Approximate values from a learned model

Crystal; Space group; Functional; Cohesive energy [eV/atom]
intermetallic Sc3Hf2AuGa3; P-62m; ML-DFT-r2SCAN; 4.67
cesium tin oxide Cs2Sn2O3; Pnma; ML-DFT-r2SCAN; 3.96
gold indium iodide AuIn2I3; Pnma; ML-DFT-r2SCAN; 2.42
platinum tin sulfide PtSnS4; P-3m1; ML-r2SCAN+rVV10; 4.14
cesium copper cadmium chloride Cs2CuCdCl6; I4/mmm; ML-DFT-r2SCAN; 3.02
intermetallic CaAuAl3; I4mm; ML-DFT-r2SCAN; 3.79
intermetallic VRh6Cu5; Cmmm; ML-DFT-r2SCAN; 4.80
intermetallic Ti9Cu3Pt8Au2; P42nm; ML-DFT-r2SCAN; 5.62
scandium osmium carbide Sc15Os5C19; Cm; ML-r2SCAN+rVV10; 7.07
MgInNiP4S13; C222; ML-r2SCAN+rVV10; 3.63
RhPdIn2; Cmcm; ML-DFT-r2SCAN; 4.08
Zr5TiZn3N4; Pmma; ML-DFT-r2SCAN; 5.69
GeO6PtTi; P21; ML-DFT-r2SCAN; 5.34
intermetallic SrPdZn6; P4/mmm; ML-DFT-r2SCAN; 2.11
Sc24Sn5Sb3Pb10; Pmm2; ML-DFT-r2SCAN; 4.23
cesium thallium indium antimonide Cs2TlInSb2; C2/c; ML-r2SCAN+rVV10; 2.50
RbSr2NpO6; P21/c; ML-DFT-r2SCAN; 5.42
pyrochlore O7Sm2Zr2; -; ML-DFT-r2SCAN; 7.36
Ba3Pd4Te18Zn2; Cm; ML-r2SCAN+rVV10; 3.32
HfZn2Bi4Pb2O12; P1; ML-DFT-r2SCAN; 4.45
RuGa5; C2/m; ML-DFT-r2SCAN; 3.59
Sr2GaAl9; P4/mmm; ML-DFT-r2SCAN; 3.31
calcium yttrium silicide CaYSi2; Amm2; ML-DFT-r2SCAN; 4.59
sodium neodymium selenide NaNd5Se8; I-4; ML-r2SCAN+rVV10; 5.38
Ag2ClO3P; Pnma; ML-DFT-r2SCAN; 4.06
intermetallic Nb3Mn; Pm-3n; ML-DFT-r2SCAN; 5.60
zirconium nickel phosphide ZrNi5P2; Immm; ML-DFT-r2SCAN; 5.16
H11C12N2O2; P21/m; ML-r2SCAN+rVV10; 5.08
Mg2PdPt; P21; ML-DFT-r2SCAN; 4.05
B2Nb3Pt2Ru5Ti2V4; P4/mbm; ML-DFT-r2SCAN; 6.30
RuPdZnIn; Pmmm; ML-DFT-r2SCAN; 3.87
La3PtBi; Cmcm; ML-r2SCAN+rVV10; 5.26